Surrogate-model predictions

[ML-hybrid DFT (HSE06)] GaInO4Zn (P2/m), substitutional B on the Zn site next to substitutional F on the O site, compositionally ordered alloy: binding energy (positive if they attract) (B_Zn(+1) + F_O(+1) → B_Zn–F_O(+2)) = 0.02 eV